1. triclinic Rh4SnS8 [P-1, No. 2]: ML-DFT-r2SCAN (remark: without LO-TO splitting) maximum zone-center phonon frequency (no LO-TO splitting) 391 cm^-1